This document contains no calculations or measurements, only machine-learned estimates of what each named method would give. Some random noise has been added.

Result for Hf(0001) on Hf-ended HfB2(0001) with oxygen at 1.14 monolayer coverage trapped beneath the film (remark: this method has passed no lab check, and failed one on pairs that react), ML-predicted r2SCAN+rVV10 level, film-substrate work of separation (including relaxation, with the impurity remaining on the surface where it is more stable): 3.0 J/m².
Going by ML-predicted DFT-r2SCAN, the impurity-modified work of separation for polar orthorhombic hafnia-type HfO2(210) coated with Pd(111), with 9.6 atoms of boron per square nanometre at the boundary (remark: not checked against measurements) should be 1.5 J/m².
Going by ML-predicted DFT-HSE06, the pairing energy (neutral defects, positive = bound) for the Ru interstitial neighboring the Cl interstitial (Ru_i–Cl_i) in diamond-cubic Ge should be 0.3 eV.
Note that the ML-predicted r2SCAN+rVV10 relaxed work of separation for Co(0001) in contact with YOF(0001) across an interface containing 0.43 ML of nitrogen (remark: this method failed a lab check: a work of adhesion's change between two substrates) is 0.5 J/m².
